Surrogate-model predictions

Si2N2O (Cmc21), interstitial Cd atoms with charge +2, orthorhombic
functional: surrogate HSE06
rate-limiting migration barrier: 0.64 eV

silicon, +3 state of the interstitial Y atom
functional: ML-r2SCAN
rate-limiting migration barrier: 1.44 eV

ZrO2 (P21/c), Fe migration by the interstitial mechanism, monoclinic, charge +4
functional: ML-r2SCAN
diffusion barrier: 2.82 eV

HfO2, Ti(i)(+3), monoclinic
functional: ML-predicted r2SCAN
migration barrier: 2.53 eV

Ge (Fd-3m), migration of interstitial Ti, diamond-cubic, charge 0
functional: surrogate HSE06
migration energy: 1.22 eV

LiTaO3 (R3c), Ru migration by the interstitial mechanism, rhombohedral, charge +3
functional: ML-predicted r2SCAN
rate-limiting migration barrier: 2.48 eV

GaAs (F-43m), +2 state of interstitially diffusing C, zinc-blende
functional: ML-predicted HSE06
rate-limiting migration barrier: 1.06 eV

Al2O3 (R-3c), interstitial Cr diffusion, corundum, charge 0
functional: estimated r2SCAN
hopping barrier for long-range diffusion: 3.03 eV

zinc-blende ZnSe, Ti on Zn moving with a neighbouring V_Zn, q = -1
functional: ML-predicted HSE06
energy barrier for diffusion (excluding formation): 1.61 eV

Y3Al5O12, Sb(i)^-1, garnet
functional: ML-estimated r2SCAN
long-range migration barrier: 0.68 eV

Ga2O3, Sr(i), q = +2, β-phase
functional: estimated r2SCAN
migration barrier: 0.87 eV

Si3N4 (P63/m), Se on N moving with a neighbouring V_N [-2], β-phase
functional: ML-predicted r2SCAN
migration enthalpy: 4.93 eV

HfSiO4, Fe in interstitial configuration, q = +2, zircon-type
functional: ML-estimated HSE06
migration barrier: 0.68 eV

CdTe (F-43m), C_Te with a neighbouring V_Te in charge state +2, zinc-blende
functional: surrogate r2SCAN
long-range migration barrier: 1.32 eV

Cu2O (Pn-3m), interstitial zinc diffusion, cuprite, charge +2
functional: ML-estimated HSE06
hopping barrier for long-range diffusion: 0.35 eV

Ir, P on Ir moving with a neighbouring V_Ir, fcc
functional: ML-estimated r2SCAN
rate-limiting migration barrier: 1.61 eV

TiO2, F in interstitial configuration carrying total charge -1, anatase
functional: ML-predicted HSE06
migration barrier: 0.58 eV

wurtzite GaN, interstitial Co atoms in charge state 0
functional: ML-r2SCAN
migration barrier: 0.7 eV

CaF2 (Fm-3m), +5 state of Ta interstitial, fluorite-type
functional: ML-predicted r2SCAN
activation energy for migration: 3.51 eV

SiC, Re on interstitial sites [+1], 3C
functional: surrogate r2SCAN
migration barrier: 2.1 eV

Al, B_Al-V_Al pair, fcc
functional: surrogate r2SCAN
activation energy for migration: 1.37 eV

AlN (P63mc), Mo_Al–V_Al pair in the -2 charge state, wurtzite
functional: ML-predicted HSE06
rate-limiting migration barrier: 2.94 eV

Y2O3, Co_int in the +3 charge state, bixbyite
functional: surrogate HSE06
rate-limiting migration barrier: 1.86 eV

GaSb, mobile interstitial Mn with charge +3, zinc-blende
functional: estimated r2SCAN
kinetic barrier to long-range diffusion: 0.91 eV